These calculated values have been blurred a little, so none is exact.

Based on approximate HSE06, the migration barrier in all three dimensions for Ta diffusing interstitially in anatase titanium dioxide (q = +5) (remark: In r2SCAN a form with the displaced host atom further from the guest, or the host further rearranged, lies up to 0.3 eV below the lowest compact form) is estimated at 2.48 eV.
Entry for diffusion of the Al$_{Ge}$-Vac$_{Ge}$ complex in rutile germanium dioxide (q = -5) (remark: The guest and the vacancy have formal charges of one sign, so they may repel, and be kept together only by the definition): approximate HSE06 [1 $\bar{1}$ 0] migration barrier = 2.6 eV.
Using approximate r2SCAN, we find that the migration barrier in the (0 0 1) plane for Zr diffusing interstitially in hexagonal boron nitride (q = +2, unpaired electrons: 2) is 0.46 eV.
For Hf diffusing interstitially in tetragonal strontium titanate (q = +4), we find the approximate HSE06 migration barrier in all three dimensions to be about 3.29 eV.
For W migration by the interstitial mechanism in GeO2 (P42/mnm, rutile, charge +6) (remark: r2SCAN's barrier changed by -0.87 eV from the smaller supercell to the larger, so it may not be converged in the cell's size; In r2SCAN a form with the displaced host atom further from the guest, or the host further rearranged, lies up to 0.9 eV below the lowest compact form), approximate r2SCAN gives the [0 0 1] migration barrier as 1.3 eV.
For the [0 0 1] migration barrier of Ga migration by the interstitial mechanism in Si3N4 (P63/m, β-phase, charge +1), approximate r2SCAN yields 0.15 eV.
With exchange and correlation described by approximate r2SCAN, the [0 0 1] migration barrier for Be diffusing interstitially in zircon-type ZrSiO$_4$ (q = +2) is 0.26 eV.
With exchange and correlation described by approximate r2SCAN, the [0 0 1] migration barrier for diffusion of the Nb$_{Ge}$-Vac$_{Ge}$ complex in rutile germanium dioxide (q = -3) is 4.43 eV.
According to approximate r2SCAN, the migration barrier in all three dimensions for diffusion of the W$_{Ag}$-Vac$_{Ag}$ complex in fcc silver (remark: The lowest form has the vacancy as far from the guest as the definition allows, so they may repel, and be kept together only by the definition) equals 1.0 eV.
